Estimates for ideal, clean interfaces

1. Nb(110)/GeO2(101) (rutile structure) stack: ML-predicted r2SCAN+rVV10 (remark: this method failed a lab check: a work of adhesion's change between two substrates) work of separation 4.52 J/m²
2. Cmce Ga(111) on P-6m2 MoP(10-11): ML-predicted r2SCAN+rVV10 work of separation 2.98 J/m²
3. Re(0001)/TiSi2(001) (C54 structure) stack: ML-predicted r2SCAN+rVV10 (remark: this method has passed no lab check, and failed one on pairs that react) work of separation 4.31 J/m²
4. Au(100)/Li3PO4(101): ML-predicted r2SCAN+rVV10 (remark: this method failed a lab check: work of separation) work of separation 0.53 J/m²